Surrogate-model predictions

According to ML-estimated r²SCAN+rVV10, ZrSi2-type HfGe<sub>2</sub> (010) on a cubic CaSe (100) substrate (remark: this method failed a lab check: work of separation) has a work of separation (WoS) of 0.56 J m⁻².